Properties predicted by machine learning.

crystal; space group; theory; small-sphere absorption in water over the 700–1350 nm range [μm²/μm³]
Nb6AuSn; Pm-3; ML-r2SCAN; 3.49